Q: What does ML-HSE06 on a learned potential's paths give for S migration by the interstitial mechanism in InS (Pnnm) (path: the easiest)?
A: The migration energy is 1.00 eV.

Q: What does ML-r²SCAN+rVV10 on a learned potential's paths give for antimony vacancy hopping in InAl7Sb8 (No. 216) (ion charge: -3, path: the easiest)?
A: The migration energy is 2.04 eV.

Q: What does ML-r²SCAN on a learned potential's paths give for Se migration by the vacancy mechanism in NiRh2Se4 (Fd-3m) (path: the easiest)?
A: The migration energy is 1.11 eV.

Task: estimate the ML-r²SCAN on a learned potential's paths result for manganese vacancy hopping in Mn6PdO8 (No. 225) (ion charge: 2, path: the easiest).
Answer: migration energy 0.81 eV

Task: estimate the ML-r²SCAN on a learned potential's paths result for Ge_i diffusion in Ni5CuGe2 (No. 139) (path: the easiest).
Answer: migration energy 0.80 eV

Q: What does ML-r²SCAN on a learned potential's paths give for oxygen vacancy hopping in Ba3Sc2O5Se (No. 11) (ion charge: -2, path: the easiest)?
A: The migration energy is 0.61 eV.

Task: estimate the ML-r²SCAN on a learned potential's paths result for Ga migration by the vacancy mechanism in TaGa2Ge2 (Im-3) (path: the easiest).
Answer: migration energy 0.67 eV

Task: estimate the ML-r²SCAN on a learned potential's paths result for gallium vacancy hopping in Sr3Li4Ga2O10 (No. 74) (ion charge: 2, path: the easiest).
Answer: migration energy 1.76 eV

Task: estimate the ML-r²SCAN on a learned potential's paths result for palladium vacancy hopping in VMg2Pd5 (No. 139) (path: the easiest).
Answer: migration energy 0.92 eV

Task: estimate the ML-r²SCAN on a learned potential's paths result for Sr_i diffusion in Ba2SrUO6 (No. 225) (ion charge: 2, path: the easiest).
Answer: migration energy 0.56 eV

Q: What does ML-r²SCAN on a learned potential's paths give for O_i diffusion in NiHfTeO6 (No. 163) (ion charge: -2, path: the easiest)?
A: The migration energy is 1.27 eV.

Task: estimate the ML-HSE06 on a learned potential's paths result for oxygen vacancy hopping in Be2B2O5 (No. 36) (ion charge: 2, path: the easiest).
Answer: migration energy 1.63 eV